Machine-learning estimates, not calculations

Substitutional Ni on the Cd site paired with Li at an interstitial site at nearest-neighbour distance in sphalerite-type CdTe was studied in ML-estimated HSE06, where its reaction energy gain for Ni_Cd(0) + Li_i(+1) → Ni_Cd–Li_i(+1) equals 0 eV.
Be occupying one Ga site in the first coordination shell of Cu at an interstitial site in zinc-blende GaSb was studied in ML-HSE06, where its binding energy associated with Be_Ga(-1) + Cu_i(+1) → Be_Ga–Cu_i(0) equals 0.36 eV.
The P_C-Sb_C pair in cubic diamond (C) was studied in estimated HSE06, where its defect-pair binding energy for P_C(+1) + Sb_C(+1) → P_C–Sb_C(+2) equals -3.35 eV.
Within ML-predicted HSE06, Ga in place of one Mg atom next to a Li atom at an interstitial site in rock-salt MgO is found to have a binding energy (positive if they attract) (Ga_Mg(+1) + Li_i(+1) → Ga_Mg–Li_i(+2)) of -0.35 eV.
Substitutional Li on the Al site and Sc occupying one Al site side by side in α-Al2O3 was studied in ML-predicted HSE06, where its binding energy (attraction positive) for Li_Al(0) + Sc_Al(0) → Li_Al–Sc_Al(0) equals 0.48 eV.
The B_Si-Nb_Si complex in α-quartz SiO2 was studied in ML-estimated HSE06, where its binding energy associated with B_Si(-1) + Nb_Si(+1) → B_Si–Nb_Si(0) equals 1.52 eV.
Lithium on the aluminum site next to a Zn_La substitution in rhombohedral LaAlO3 (R-3c) was studied in ML-predicted HSE06, where its neutral-state association energy equals 1.07 eV.
Within ML-estimated HSE06, interstitial Mn neighboring interstitial vanadium in 4H-silicon carbide (P63mc, no. 186) is found to have a pairing energy ((Mn_i-vanadium_i)^{+2} from Mn_i^{+1} + vanadium_i^{+1}, isolated defects minus complex) of 1.05 eV.
Substitutional Y on the Mo site next to Hf substituting for Mo in bulk 2H-MoS2 was studied in estimated HSE06, where its binding energy (positive if they attract) (Fermi level at the conduction band's bottom) equals -1.42 eV.
Within ML-predicted HSE06, the Sc-on-Hf substitution and an interstitial Be atom on neighbouring sites in Hf0.5Zr0.5O2 in hafnia's polar orthorhombic form, with Hf and Zr in alternate (001) planes is found to have a Fermi-level-dependent binding energy at the host's own trapped hole's level of 0.23 eV.
The K_Ga substitutional defect immediately neighbouring Sn at a site normally held by Ga in zinc-blende GaP (F-43m) was studied in ML-estimated HSE06, where its fixed-charge binding energy (q = -1) equals 0.63 eV.
The Hf-on-Ga substitution directly beside Fe substituting for Zn in InGaZnO4 (P2/m) (an ordered alloy) was studied in ML-estimated HSE06, where its binding energy in the neutral charge state equals 0.19 eV.